Calculated results with some random noise added

[approximate HSE06] alpha-Al2O3, Ti on the Al sublattice immediately neighbouring one Zr atom in place of a host Al atom: ε(-1/-2) measured down from the conduction band edge = 0.35 eV